Estimates, from a fitted model

# ML-estimated lattice parameter a [Å]; ML-estimated formation enthalpy [eV/at.]
P63/mmc Ba0.79Sr0.21MnO3 5.76 -2.58
CeTe4Sb12 (Im-3, no. 204) 6.8 -0.29
Ba2GeSb4O10 (P42/mbc, no. 135) 9.6 -2.03
Sr3AlScO6 (strontium aluminum scandium oxide) (R-3c, no. 167) 9.0 -3.43
Fm-3m Sc6Pd6.85Pt0.15Si16 9.4 -0.72
YMn2.65Zn15.87In3.46Ni0.02 (Fd-3m, no. 227) 11.2 -0.16
GaCu3N (gallium copper nitride) (Pm-3m, no. 221) 3.81 0.03
Mg2Sm3Sb3O14 (R-3m, no. 166) 8.4 -2.78
NaBiCa2O4 (sodium bismuth calcium oxide) (P4/nmm, no. 129) 5.66 -2.35
Pr-Pt compound Pr3Pt4 (R-3, no. 148) 12.5 -1.11
CsCeSeS (R-3m, no. 166) 4.44 -2.10
P6/mmm Ce15.7Ta0.6Co67.8Cu12.72Pd3.18 5.47 -0.16
Fm-3m Zn2NiMoO6 5.77 -1.76
Er4.2CoTe0.8 (erbium cobalt telluride) (F-43m, no. 216) 10.8 -0.55
CsMg4P3 (cesium magnesium phosphide) (P4/mmm, no. 123) 4.31 -0.83
LaNi2P0.68Ge1.32 (I4/mmm, no. 139) 4.19 -0.81